Surrogate-model predictions for known or invented materials (not simulated directly)

At the ML model of the study of adsorption in HSE06 (starting from r2SCAN's structures) level, the (0001) surface of Mn2NbVGa2 (space group P6mm) shows an E_ads(O) from HSE06 of -1.84 eV. At the ML-r²SCAN level, amorphous Hf71Ca29 oxynitride with 39% N (remark: a learned potential made the glass) shows a total dielectric constant (electronic + ionic) of 19.7. At the ML-r²SCAN level, PbBi2F8 (space group C2/m, #12) (remark: without LO-TO splitting) shows a highest Γ-point phonon frequency of 409 cm⁻¹. According to ML-r²SCAN, Sr2AgSn (space group P4/mmm) has a Drude plasma frequency of 3.97 eV. At the ML-r2SCAN+rVV10 with HSE06 band edges level, the ML Bi2Te3/Hf(10-10) interface (remark: this method failed a lab check) shows an n-SBH of -0.55 eV. According to ML-r2SCAN+rVV10, C17H9Br2VO3Hg (space group P-1, #2) has a compression modulus of 12.4 GPa. According to ML-r2SCAN+rVV10, amorphous Te78Si18Al4 oxide (remark: a learned potential made the glass) has a material density of 5.02 g cm⁻³. According to ML-r²SCAN, Hf4TiCu (space group P4/mmm) has a Drude plasma frequency of 3.06 eV. According to ML-r²SCAN, Ni2Pt8Sb (space group C2/m, #12) has a ΔH_f of -0.12 eV atom⁻¹. According to ML-r²SCAN, Zr4PdN2 (space group Cmcm, #63) has an estimated bandgap energy of 0.00 eV. According to ML-r2SCAN+rVV10, C12H8Hg2I4N6 (space group P-1, #2) has a compression modulus of 13.2 GPa. According to ML-r²SCAN, Ir2Au(311) surface (space group Fd-3m, #227) has a work function of 5.26 eV. At the ML-r²SCAN level, ordered YTe0.25Se0.25S0.5(10-4) surface (space group P2/m, #10) shows a work function of 2.68 eV. According to ML-r2SCAN, quasi-harmonic to first order, Fe2Ni7Pd6 (space group P-1, #2) has a r2SCAN-calculated average linear thermal expansivity at T = 300 K of 12.5 ppm/K. According to ML-r²SCAN, a dilute Ag solute in Pt (space group Fm-3m) has an impurity solution energy relative to its pure element of 0.06 eV. At the ML-r2SCAN+U level, Li2CeCoF8 (space group Cmmm, #65) shows a valence-band hole effective mass of 15.9 m0. According to ML-HSE, Ba2ZnN2(100) surface (space group I4/mmm, #139) (from the bulk band edges) has an ionization energy of 2.43 eV. According to ML-r²SCAN, Cu18Si3Ge2Pd16 (space group C2/m) has a Drude plasma frequency of 4.41 eV. According to ML-r²SCAN, Be5H2Si2O8(001) surface (space group P21/c, #14) has an ionization energy of 7.31 eV. At the ML-r2SCAN+rVV10 with HSE06 band edges level, I41md TaAs(001) on I4/mmm Ca4As2O(001) (remark: this method failed a lab check) shows an n-SBH of 0.07 eV. At the ML-r²SCAN level, Ba4Ta9Ru3W16 (space group P6/mmm, #191) shows a ΔH_f of 0.10 eV atom⁻¹. According to ML-r2SCAN+rVV10, amorphous Zn56W24Si20 oxide (remark: a learned potential made the glass) has a material density of 5.22 g cm⁻³. At the ML-r2SCAN+rVV10 with HSE06 band edges level, TiN(001) on a rock salt-structured CaO(001) substrate shows an n-SBH of 1.88 eV. According to ML-r²SCAN, Sr at infinite dilution in Pd (palladium) (space group Im-3m, #229) has an impurity solution energy relative to its pure element of -0.72 eV.